# ML estimates for real and hypothetical materials (not simulated directly)

* a-Al$_{0.82}$Pb$_{0.1}$Hf$_{0.08}$O$_x$: ML-r2SCAN+rVV10 (remark: a learned potential made the glass) formation energy -3.1 eV/atom
* a-Zn$_{0.57}$Ga$_{0.26}$Mg$_{0.17}$O$_{1.13}$: ML-r2SCAN+rVV10 (remark: a learned potential made the glass) formation energy -1.9 eV/atom
* amorphous Si41Ge14Te45: ML-r2SCAN+rVV10 (remark: a learned potential made the glass) formation energy 0.1 eV/atom
* a-Si$_{0.58}$Mo$_{0.42}$ (2.424 g/cc): ML-r2SCAN+rVV10 (remark: a learned potential made the glass) formation energy 0.0 eV/atom
* amorphous Fe$_{0.75}$P$_{0.15}$Ti$_{0.1}$ alloy: ML-r²SCAN (remark: a learned potential made the glass) formation energy -0.1 eV/atom
* amorphous silicon boron yttrium barium oxynitride (Si$_{0.8}$B$_{0.08}$Y$_{0.07}$Ba$_{0.05}$O$_{1.483}$N$_{0.262}$): ML-r2SCAN+rVV10 (remark: a learned potential made the glass) formation energy -2.7 eV/atom
* a-Hf$_{0.6}$Al$_{0.31}$Sr$_{0.04}$Ti$_{0.05}$O$_{1.8}$: ML-r2SCAN+rVV10 (remark: a learned potential made the glass) formation energy -3.6 eV/atom
* a-Ti$_{0.38}$Y$_{0.31}$Zr$_{0.22}$Si$_{0.09}$O$_{1.85}$: ML-r2SCAN+rVV10 (remark: a learned potential made the glass) formation energy -3.6 eV/atom
* a-Sn$_{0.64}$Zr$_{0.19}$In$_{0.11}$Al$_{0.06}$O$_{1.92}$: ML-r2SCAN+rVV10 (remark: a learned potential made the glass) formation energy -2.2 eV/atom
* a-Si$_{0.66}$Hf$_{0.31}$Zr$_{0.03}$O$_x$: ML-r2SCAN+rVV10 (remark: a learned potential made the glass) formation energy -3.2 eV/atom
* amorphous Fe$_{0.81}$Si$_{0.12}$B$_{0.07}$ alloy: ML-r²SCAN (remark: a learned potential made the glass) formation energy 0.0 eV/atom
* a-Hf$_{0.73}$P$_{0.27}$O$_{2.13}$: ML-r2SCAN+rVV10 (remark: a learned potential made the glass) formation energy -3.4 eV/atom
* a-Pb$_{0.49}$Si$_{0.32}$Zn$_{0.19}$O$_{1.32}$: ML-r2SCAN+rVV10 (remark: a learned potential made the glass) formation energy -2.1 eV/atom
* a-C$_{0.55}$Si$_{0.35}$Zr$_{0.1}$ (2.613 g/cc): ML-r2SCAN+rVV10 (remark: a learned potential made the glass) formation energy 0.2 eV/atom
* amorphous Hf76Ba16Ti8 oxide: ML-r2SCAN+rVV10 (remark: a learned potential made the glass) formation energy -3.7 eV/atom
* amorphous Fe$_{0.87}$Sr$_{0.13}$ alloy: ML-r²SCAN (remark: a learned potential made the glass) formation energy 0.2 eV/atom
* amorphous Fe$_{0.73}$Zr$_{0.15}$B$_{0.12}$ alloy: ML-r²SCAN (remark: a learned potential made the glass) formation energy 0.0 eV/atom
* a-Zn$_{0.72}$Si$_{0.22}$W$_{0.06}$O$_{1.34}$: ML-r2SCAN+rVV10 (remark: a learned potential made the glass) formation energy -2.0 eV/atom
* amorphous In45Ag31B24 oxynitride with 44% N: ML-r2SCAN+rVV10 (remark: a learned potential made the glass) formation energy -1.0 eV/atom
* a-Ta$_{0.48}$Ti$_{0.28}$Ge$_{0.24}$O$_{2.24}$: ML-r2SCAN+rVV10 (remark: a learned potential made the glass) formation energy -2.8 eV/atom
* amorphous Si64Al21Li15 oxide: ML-r2SCAN+rVV10 (remark: a learned potential made the glass) formation energy -3.0 eV/atom
* a-Te$_{0.66}$As$_{0.31}$Se$_{0.03}$: ML-r2SCAN+rVV10 (remark: a learned potential made the glass) formation energy 0.1 eV/atom
* a-Lu$_{0.53}$Sr$_{0.42}$Ta$_{0.05}$O$_{1.34}$: ML-r2SCAN+rVV10 (remark: a learned potential made the glass) formation energy -3.4 eV/atom
* amorphous In19Sb24Te51Se6: ML-r2SCAN+rVV10 (remark: a learned potential made the glass) formation energy -0.2 eV/atom
* amorphous Co$_{0.75}$Zr$_{0.21}$Na$_{0.04}$ alloy: ML-r²SCAN (remark: a learned potential made the glass) formation energy 0.0 eV/atom
* a-Nb$_{0.44}$La$_{0.44}$Hf$_{0.12}$O$_2$: ML-r2SCAN+rVV10 (remark: a learned potential made the glass) formation energy -3.4 eV/atom
* amorphous silicon-carbon (53 at.% Si and 47 at.% C, 2.297 g/cc): ML-r2SCAN+rVV10 (remark: a learned potential made the glass) formation energy 0.4 eV/atom
* amorphous Co$_{0.77}$Ga$_{0.16}$Al$_{0.07}$ alloy: ML-r²SCAN (remark: a learned potential made the glass) formation energy 0.0 eV/atom
* amorphous Al65Ti18Zr12Si5 oxide: ML-r2SCAN+rVV10 (remark: a learned potential made the glass) formation energy -3.3 eV/atom
* a-Ti$_{0.61}$Pb$_{0.2}$Si$_{0.19}$O$_{1.8}$: ML-r2SCAN+rVV10 (remark: a learned potential made the glass) formation energy -3.0 eV/atom
* amorphous Si66Fe34 oxynitride with 18% N: ML-r2SCAN+rVV10 (remark: a learned potential made the glass) formation energy -2.3 eV/atom
* a-Si$_{0.44}$Al$_{0.34}$B$_{0.22}$O$_{1.72}$: ML-r2SCAN+rVV10 (remark: a learned potential made the glass) formation energy -2.9 eV/atom